Estimated by a model fitted to DFT

| crystal | symmetry | case | theory | Fermi-level-dependent binding energy at the conduction band's bottom [eV] |
|---|---|---|---|---|
| HfSiO4 | I41/amd | nearest-neighbor pair of Ni replacing a Hf atom and a Nb atom occupying a Si site | ML-estimated HSE06 | -0.09 |